Estimated by a model fitted to DFT

We ran estimated r2SCAN+rVV10 on Cmcm La3TaO7(001) on I41/amd BaCu2O2(001) and found that its work of separation is 1.3 J/m².
We ran estimated r2SCAN+rVV10 on Pmn21 Cu3AsS4(010) on F-43m GaSb(110) and found that its work of separation is 0.8 J/m².
We ran estimated r2SCAN+rVV10 on orthorhombic K2Se3(110) with a tetragonal Bi2O2Se(101) overlayer and found that its work of separation is 0.4 J/m².
We ran estimated r2SCAN+rVV10 on rhombohedral NaNO3(10-11) with an α-CdP2(110) overlayer and found that its work of separation is 0.6 J/m².
We ran estimated r2SCAN+rVV10 on hexagonal LaZn5(11-21) with a tetragonal V5Si3(110) overlayer and found that its work of separation is 3.2 J/m².
We ran estimated r2SCAN+rVV10 on hexagonal NbN(10-10) with a cubic Nb3Sn(110) overlayer and found that its work of separation is 3.8 J/m².
We ran estimated r2SCAN+rVV10 on rhombohedral Cs2O(10-14) with a cubic CuBr(100) overlayer and found that its work of separation is 0.9 J/m².
We ran estimated r2SCAN+rVV10 on CsCl-type PrCd(110) with a monoclinic Nb2Se(100) overlayer and found that its work of separation is 1.8 J/m².
When orthorhombic Ca2Ge(100) with a monoclinic TaSb2(10-1) overlayer is calculated with estimated r2SCAN+rVV10 (remark: this method failed a lab check: work of separation), the work of separation is 1.3 J/m².
We ran estimated r2SCAN+rVV10 on orthorhombic Hf3AlN(001) with a tetragonal WSi2(001) overlayer and found that its work of separation is 3.6 J/m².
We ran estimated r2SCAN+rVV10 on hexagonal Ru(10-11) with a hexagonal Cr2AlC(0001) overlayer and found that its work of separation is 6.4 J/m².
When trigonal AgScSe2(0001) with a hexagonal AuSn(0001) overlayer is calculated with estimated r2SCAN+rVV10 (remark: this method failed a lab check: work of separation), the work of separation is 1.2 J/m².
We ran estimated r2SCAN+rVV10 on P4/mmm MnIr(110) on I4/mmm Ba2PbO4(001) (remark: this method failed a lab check: work of separation) and found that its work of separation is 1.9 J/m².
We ran estimated r2SCAN+rVV10 on trirutile MgTa2O6(100) with a cubic BaSnO3(100) overlayer and found that its work of separation is 1.5 J/m².
When P63/mmc CuS(0001) on Fm-3m Na2O(111) is calculated with estimated r2SCAN+rVV10 (remark: this method failed a lab check: work of separation), the work of separation is 1 J/m².
We ran estimated r2SCAN+rVV10 on hexagonal MgB2(10-11) with a tetragonal WB(001) overlayer and found that its work of separation is 3.6 J/m².
We ran estimated r2SCAN+rVV10 on rhombohedral Tl2O(0001) with a tetragonal CuAu(110) overlayer (remark: this method failed a lab check: work of separation) and found that its work of separation is 1.1 J/m².
We ran estimated r2SCAN+rVV10 on R-3m Ba3P2O8(01-15) on I41/amd HfSiO4(101) and found that its work of separation is 1.8 J/m².
When P4/mbm Ta3B2(110) on R-3 MgTiO3(0001) is calculated with estimated r2SCAN+rVV10 (remark: this method failed a lab check: work of separation), the work of separation is 2.2 J/m².
We ran estimated r2SCAN+rVV10 on I-42d CuBSe2(101) on Pm-3m SrTiO3(100) and found that its work of separation is 0.7 J/m².
When hexagonal WC(10-11) with a kagome CoSn(20-21) overlayer is calculated with estimated r2SCAN+rVV10, the work of separation is 3.3 J/m².
When orthorhombic Ca3GeO(121) with a ZrSi2-type HfGe2(010) overlayer is calculated with estimated r2SCAN+rVV10 (remark: this method failed a lab check: work of separation), the work of separation is 1.4 J/m².
When Cr(110) on a MgWO4(010) substrate is calculated with estimated r2SCAN+rVV10 (remark: this method failed a lab check: a work of adhesion's change between two substrates), the work of separation is 1.5 J/m².
We ran estimated r2SCAN+rVV10 on tetragonal HgI2(001) with an orthorhombic Na2PtO2(010) overlayer and found that its work of separation is 0.5 J/m².
We ran estimated r2SCAN+rVV10 on orthorhombic GdAlO3(001) with a cubic CsAu(110) overlayer and found that its work of separation is 0.3 J/m².
When Au(001) on an OsB2(110) substrate is calculated with estimated r2SCAN+rVV10 (remark: this method has passed no lab check, and failed one on pairs that react), the work of separation is 2.8 J/m².
When Im-3m W(110) on P63/m Nb3S4(10-10) is calculated with estimated r2SCAN+rVV10, the work of separation is 2.4 J/m².
We ran estimated r2SCAN+rVV10 on Pnma LaLuO3(100) on P31c Ge3N4(10-10) and found that its work of separation is 2.3 J/m².
When Au(111) on an YTaO4(010) substrate is calculated with estimated r2SCAN+rVV10 (remark: this method failed a lab check: a work of adhesion's change between two substrates), the work of separation is 0.5 J/m².
We ran estimated r2SCAN+rVV10 on trigonal CaMg2As2(0001) with a pyrochlore Bi2Ru2O7(111) overlayer (remark: this method failed a lab check: work of separation) and found that its work of separation is 1.7 J/m².
When trigonal Pd3P2S8(0001) with a hexagonal Tm(0001) overlayer is calculated with estimated r2SCAN+rVV10 (remark: this method failed a lab check: work of separation), the work of separation is 2.2 J/m².
When Fm-3m GeTe(111) on P-62m CaAgAs(10-10) is calculated with estimated r2SCAN+rVV10, the work of separation is 1.2 J/m².